Surrogate-model predictions

ZrSiO4 [I41/amd], nearest-neighbor pair of indium substituting for zirconium and boron in place of one silicon atom
functional: estimated HSE06
remark: shallow levels aren't counted
thermodynamic charge transition level (0/-1) from the valence band: 1.26 eV

wurtzite AlN, Si_Al-Al_i complex
functional: ML-HSE06
defect-pair binding energy for Si_Al(+1) + Al_i(+1) → Si_Al–Al_i(+2): 0.25 eV

corundum (Al2O3), first-neighbour pair formed by a single Li interstitial and a single In atom replacing Al
functional: estimated HSE06
neutral complex dissociation energy: 1.04 eV

zinc-blende SiGe [F-43m], one Al atom in place of a host Ge atom with B at a site normally held by Ge as its nearest neighbour, an ordered alloy
functional: ML-HSE06
binding energy in the neutral charge state: -0.27 eV

monoclinic HfO2, O vacancy immediately neighbouring one N atom in place of a host O atom
functional: ML-HSE06
remark: shallow levels aren't counted
transition level below conduction band (0/-1): 1.31 eV

alpha-quartz GeO2 [P3121], nearest-neighbor pair of Si in place of one Ge atom and Al substituting for Ge
functional: ML-estimated HSE06
remark: shallow levels aren't counted
0/-1 thermodynamic level (from VBM): 1.65 eV

β-Si3N4, extra H atom between lattice sites in the first coordination shell of Sn occupying one Si site
functional: ML-HSE06
remark: shallow levels aren't counted
thermodynamic +1/-1 level above the valence band: 2.87 eV

zinc-blende GaP, N_P–V_P complex, q = -2
functional: estimated HSE06
activation energy for migration: 2.75 eV

crystalline InGaZnO4, with Ga and Zn ordered in rows, La on Ga's site next to Ta on Ga's site
functional: ML-predicted HSE06
binding energy associated with La_Ga(0) + Ta_Ga(+2) → La_Ga–Ta_Ga(+2): 0.22 eV

anatase TiO2 [I41/amd], Na_Ti substitutional defect next to substitutional In on the Ti site
functional: estimated HSE06
binding energy (positive if they attract) (Fermi level at the conduction band's bottom): -0.29 eV

4H-SiC, single B atom replacing C and one Se atom in place of a host C atom on neighbouring sites
functional: estimated HSE06
binding energy at E_F = the valence band's top: 0.33 eV

CdTe [F-43m], Pd(i), q = 0, zinc-blende
functional: surrogate HSE06
migration barrier: 0.48 eV

bixbyite Sc2O3, lithium substituting for scandium beside beryllium in place of one scandium atom
functional: estimated HSE06
binding energy at E_F = the conduction band's bottom: -0.24 eV

monoclinic ZrO2, scandium on the zirconium site next to a V_Zr vacancy
functional: ML-HSE06
remark: shallow levels aren't counted
thermodynamic -3/-5 level above the valence band: 2.26 eV

cubic ZnSe, interstitial Li atom with the C interstitial as its nearest neighbour
functional: estimated HSE06
remark: shallow levels aren't counted
location of ε(0/-1) above the valence band edge: 2.36 eV

monoclinic Ga2O3, nearest-neighbor pair of a Li_i interstitial and a gallium atom at an interstitial site
functional: ML-HSE06
charge-conserving binding energy for Ga_i(+1) + Li_i(+1) → Ga_i–Li_i(+2): -0.13 eV

diamond, K on C's site next to interstitial Be
functional: ML-predicted HSE06
defect-pair binding energy for K_C(-2) + Be_i(+1) → K_C–Be_i(-1): 4.49 eV

bixbyite Y2O3, Sn occupying one Y site immediately neighbouring In substituting for Y
functional: estimated HSE06
remark: shallow levels aren't counted
location of ε(-1/-2) above the valence band edge: 5.3 eV

wurtzite GaN, Fe on Ga's site next to interstitial Cr
functional: surrogate HSE06
remark: shallow levels aren't counted
transition level above valence band (+3/+2): 0.42 eV

zinc-blende InP, vacancy left by a missing In atom in the first coordination shell of Ga occupying one P site
functional: ML-predicted HSE06
remark: shallow levels aren't counted
transition level above valence band (+1/-1): 0.96 eV

tetragonal SrTiO3, substitutional W on the Sr sublattice beside In substituting for Ti
functional: ML-HSE06
association energy for In_Ti(-1) + W_Sr(0) → In_Ti–W_Sr(-1): 0.07 eV

cubic BAs, nearest-neighbor pair of an extra, interstitial copper atom and a vacancy on the boron site
functional: estimated HSE06
fixed-charge binding energy (q = 0): 1.96 eV

2H-WSe2, Re_W-Cu_i complex
functional: estimated HSE06
binding energy, neutral complex from neutral partners: 0.52 eV

AlAs [F-43m], interstitially diffusing O with charge 0, zinc-blende
functional: estimated HSE06
migration enthalpy: 2.2 eV

sinoite (Si2N2O), Cu_Si-Na_Si complex
functional: surrogate HSE06
binding energy of the pair in charge state -1: 1.41 eV

2H-MoS2, complex of a niobium atom occupying a molybdenum site and a missing molybdenum atom
functional: ML-estimated HSE06
remark: shallow levels aren't counted
E_C − ε(0/-1): 1.31 eV

zinc-blende GaAs [F-43m], Be_Ga-F_As complex
functional: ML-HSE06
pair binding energy for a Fermi level at the conduction band's bottom: 0.41 eV

MgO [Fm-3m], Zn replacing a Mg atom beside a Be atom occupying a Mg site
functional: ML-estimated HSE06
binding energy for Be_Mg(+1) + Zn_Mg(+1) → Be_Mg–Zn_Mg(+2): 0.12 eV

diamond-cubic Ge [Fd-3m], O on the Ge site paired with a Fe_i interstitial
functional: ML-predicted HSE06
energy lowering upon pairing, O_Ge(0) + Fe_i(0) → O_Ge–Fe_i(0): 1.3 eV

TiSi2, vacancy-assisted P on Ti sites (with V_Ti), C54
functional: estimated r2SCAN
diffusion barrier: 3.88 eV

HfZrO4 [Pc], first-neighbour pair formed by Li substituting for Zr and the C-on-Zr substitution, an ordered alloy
functional: surrogate HSE06
complex binding energy with E_F at the host's own trapped hole's level: 1.03 eV

diamond cubic Si [Fd-3m], Hf on Si's site next to interstitial vanadium (V, which isn't a vacancy)
functional: surrogate HSE06
binding energy for Hf_Si^× + vanadium_i^•• -> (Hf_Si-vanadium_i)^•• (energy cost of separating the pair): 0.42 eV